{"compound": "LiHgO", "space_group": "Pmm2", "method": "ML-r2SCAN", "εs": 10.7}
{"compound": "fcc nickel (111) with an orthorhombic Pd₇Se₄ (100) overlayer", "method": "ML-r2SCAN+rVV10", "remark": "this method failed a lab check", "work of separation (WoS) [J m-2]": 2.80}
{"compound": "hexagonal Ir₆Co₅La₇Ge₃", "space_group": "P6̄", "method": "ML-r2SCAN", "estimated VBM–CBM gap [eV]": 0.00}
{"compound": "orthorhombic ordered Mg₀.₅Zn₀.₅Te", "space_group": "Pna2₁", "method": "ML-r2SCAN", "electronic part of the relative permittivity at the r²SCAN level": 6.14}
{"compound": "orthorhombic AlCdHoO₄", "space_group": "Imma", "method": "ML-r2SCAN", "elastic shear modulus [GPa]": 59}
{"compound": "HgWO4", "space_group": "P2/c", "method": "ML-HSE06", "remark": "without LO-TO splitting", "maximum zone-center phonon frequency (no LO-TO splitting) [cm-1]": 933}
{"compound": "amorphous Nb41Fe40Zr19 oxide", "method": "ML-r2SCAN+rVV10", "remark": "a learned potential made the glass", "ρ [g/cm³]": 4.91}
{"compound": "Sr(NO3)2", "space_group": "Pa-3", "system": "N and O on each other's sites, charge: 0", "method": "ML-r2SCAN", "total energy change on exchanging the positions of two nearby atoms [eV]": 6.30}
{"compound": "La₀.₄₆Ta₀.₂₈Al₀.₂₆O₁.₇₈ glass", "method": "ML-r2SCAN", "remark": "a learned potential made the glass", "estimated band gap including tail states [eV]": 4.16}
{"compound": "Sc5Si3 on Si(001), with segregated Sc", "method": "ML-r2SCAN", "specific interfacial energy [J m-2]": 0.52}
{"compound": "AlBrF4", "space_group": "P21/c", "method": "ML-r2SCAN", "hole effective mass [mₑ]": 5.7}
{"compound": "IrZr/amorphous silica interface", "method": "ML-r2SCAN", "remark": "a learned potential made the glass", "rigid work of separation [J m-2]": 2.07}